Machine-learning estimates, not calculations

crystal; symmetry; system; theory; result
4H-SiC; P63mc; complex of S in place of one C atom and an extra, interstitial Fe atom; ML-estimated HSE06; binding energy of the complex formed via S_C(+1) + Fe_i(0) → S_C–Fe_i(+1) 0.36 eV
alpha-Ge; -; Bi on Ge's site next to interstitial Li; ML-estimated HSE06; binding energy of the pair in charge state +2 -0.28 eV
β-Ga2O3; -; complex of substitutional Li on the Ga site and a vacancy on the Ga sublattice at nearest-neighbour separation; ML-estimated HSE06; neutral binding energy 1.56 eV
diamond cubic Si; -; nearest-neighbor pair of a cobalt interstitial and tellurium in place of one silicon atom; estimated HSE06; defect-pair binding energy for Te_Si(+2) + Co_i(+1) → Te_Si–Co_i(+3) -0.83 eV
zinc-blende SiGe; F-43m; Ca on Ge's site next to a vacancy of Si, an ordered alloy; ML-estimated HSE06; binding energy (attraction positive) for Ca_Ge(0) + v_Si(0) → Ca_Ge–v_Si(0) 2.33 eV
sapphire (Al2O3); -; C_O-F_i complex; estimated HSE06; energy gain upon C_O(+1) + F_i(-1) → C_O–F_i(0) 2.27 eV
InGaZnO4; P2/m; Mg substituting for In next to W substituting for Ga, an ordered alloy; surrogate HSE06; defect-pair binding energy for Mg_In(-1) + W_Ga(+3) → Mg_In–W_Ga(+2) 0.95 eV
ferroelectric orthorhombic HfO2; -; Na_Hf substitution paired with silicon replacing a hafnium atom; ML-predicted HSE06; binding energy of the complex formed via Na_Hf(-1) + Si_Hf(0) → Na_Hf–Si_Hf(-1) 1.45 eV
zinc-blende ZnSe; -; single Ca atom replacing Zn paired with interstitial Li at nearest-neighbour distance; ML-HSE06; binding energy with the Fermi level at the valence band's top 0.12 eV
wurtzite AlN; -; Br occupying one N site and La at a site normally held by Al on neighbouring sites; ML-predicted HSE06; binding energy (positive if they attract) (Br_N(0) + La_Al(0) → Br_N–La_Al(0)) 0.51 eV
α-quartz SiO2; P3221; F_O-Cr_i complex; ML-estimated HSE06; equilibrium binding energy at the conduction band's bottom 0.47 eV
anatase TiO2; I41/amd; Mo occupying one Ti site immediately neighbouring a single Al atom replacing Ti; surrogate HSE06; Fermi-level-dependent binding energy at the host's own trapped hole's level 0.04 eV